ML-r²SCAN predicts that InNiTe3Pt2 in Pnma has a lowest plasma frequency of 2.20 eV. ML-r²SCAN predicts that Au6Ga3LaCa in I-4, #82 has a lowest plasma frequency of 3.37 eV. ML-r²SCAN predicts that VFe2Te4 in C2/m, #12 has a lowest plasma frequency of 1.04 eV. ML-r²SCAN gives Ta2Ru3Pt2 in C2/m a lowest plasma frequency of 3.34 eV. ML-r²SCAN predicts that AlCuTi in P-62m, #189 has a lowest plasma frequency of 1.61 eV. ML-r²SCAN predicts that MnGa28Fe3Ge7Ru35 in Cm, #8 has a lowest plasma frequency of 2.02 eV. ML-r²SCAN gives ErSc2P2 in I4/mmm a lowest plasma frequency of 2.14 eV. ML-r²SCAN predicts that GdAuMg2Sr in I4mm, #107 has a lowest plasma frequency of 2.84 eV. ML-r²SCAN predicts that Zr2GePtAl2 in Imm2, #44 has a lowest plasma frequency of 2.51 eV. ML-r2SCAN+U gives Cu3Ti4Ba2O10 in Pbam, #55 a lowest plasma frequency of 0.19 eV. ML-r2SCAN+rVV10 gives MgBi2 in I4/mmm a lowest plasma frequency of 5.26 eV. ML-r²SCAN gives Mn6CrP4 in Amm2, #38 a lowest plasma frequency of 1.68 eV. ML-r²SCAN gives ordered FeAs1.5P1.5 in P-4m2, #115 a lowest plasma frequency of 0.86 eV. ML-r²SCAN predicts that Al4AuAg3La2 in P-4m2, #115 has a lowest plasma frequency of 3.81 eV. ML-r²SCAN gives ZnCuNb2 in P31m, #157 a lowest plasma frequency of 3.72 eV. ML-r²SCAN predicts that In8Co4Sr in I4/mmm, #139 has a lowest plasma frequency of 2.82 eV. ML-r²SCAN gives CdPt6Mo in P4/mmm, #123 a lowest plasma frequency of 2.38 eV. ML-r²SCAN predicts that Ag2ZnGa8 in C2/m has a lowest plasma frequency of 4.70 eV. ML-r²SCAN predicts that AuSc2Si in P21/m, #11 has a lowest plasma frequency of 2.39 eV. ML-r²SCAN predicts that Fe7Rh4In in P-1, #2 has a lowest plasma frequency of 3.91 eV. ML-r²SCAN predicts that NiCo2FeTi2 in P-42m, #111 has a lowest plasma frequency of 2.96 eV. ML-r²SCAN gives W2ZnPd9 in P4/mmm a lowest plasma frequency of 1.78 eV. ML-r²SCAN predicts that Fe2Sc in P63/mmc, #194 has a lowest plasma frequency of 2.85 eV. ML-r²SCAN predicts that Au10Rh3Pd6Co15Zn8 in P3, #143 has a lowest plasma frequency of 3.81 eV. ML-r²SCAN gives Fe7Co24SnSb2 in P4/nmm a lowest plasma frequency of 3.86 eV. ML-r2SCAN+rVV10 gives Ga3Sn3La2 in Pmmn, #59 a lowest plasma frequency of 3.64 eV. ML-r²SCAN predicts that Na5Ag35Te16 in Pnnm has a lowest plasma frequency of 0.48 eV. ML-r2SCAN+rVV10 gives Bi2ZrSn in R-3m, #166 a lowest plasma frequency of 3.93 eV. ML-r²SCAN gives Co2Zn2YLa3 in I4/mmm, #139 a lowest plasma frequency of 2.65 eV. ML-r²SCAN predicts that AuRhCeSi in Cmcm, #63 has a lowest plasma frequency of 2.30 eV. ML-r²SCAN predicts that Zn2AlP2 in P-3m1, #164 has a lowest plasma frequency of 2.95 eV. ML-r²SCAN gives Bi5GeTe4 in I4/m, #87 a lowest plasma frequency of 4.94 eV.